Surrogate-model predictions

Crystal & Symmetry & Case & Theory & Remark & Result \\
\hline
4H-SiC & P6$_3$mc & scandium atom occupying a silicon lattice site paired with interstitial chromium ($\mathrm{Sc_{Si}}$–$\mathrm{Cr_{i}}$) & ML-predicted HSE & - & binding energy (positive if they attract) (Sc_Si(-1) + Cr_i(+1) → Sc_Si–Cr_i(0)) 1.1 eV \\
h-BN & - & nitrogen on the boron site paired with a silicon atom occupying a boron lattice site ($\mathrm{N_{B}}$–$\mathrm{Si_{B}}$) & ML-predicted HSE & - & binding energy (positive if they attract) (N_B(+1) + Si_B(+1) → N_B–Si_B(+2)) -0.76 eV \\
zinc-blende GaAs & F-43m & F on As's site next to Ga on As's site & estimated HSE & - & binding energy (positive if they attract) (F_As(0) + Ga_As(-2) → F_As–Ga_As(-2)) 0.59 eV \\
quartz-type GeO$_2$ & - & tin atom occupying a germanium lattice site paired with interstitial cobalt ($\mathrm{Sn_{Ge}}$–$\mathrm{Co_{i}}$) & ML-HSE & - & binding energy (positive if they attract) (Sn_Ge(0) + Co_i(-1) → Sn_Ge–Co_i(-1)) 1.06 eV \\
rutile SnO$_2$ & - & carbon atom occupying an oxygen lattice site paired with a sodium atom occupying a tin lattice site ($\mathrm{C_{O}}$–$\mathrm{Na_{Sn}}$) & ML-estimated HSE & shallow levels aren't counted & transition level above valence band (+1/-1) 2.37 eV \\
monoclinic HfO$_2$ & P2$_1$/c & iodine atom occupying an oxygen lattice site paired with a lanthanum atom occupying a hafnium lattice site ($\mathrm{I_{O}}$–$\mathrm{La_{Hf}}$) & estimated HSE & shallow levels aren't counted & transition level above valence band (+6/+4) 0.38 eV \\
bixbyite In$_2$O$_3$ & Ia$\bar{3}$ & interstitial helium diffusion, doubly positive & ML-predicted HSE & - & migration barrier 1.13 eV \\
rock-salt MgO & Fm$\bar{3}$m & vacancy-mediated tellurium diffusion on the oxygen sublattice, doubly positive & ML-r²SCAN & - & migration barrier 3.24 eV \\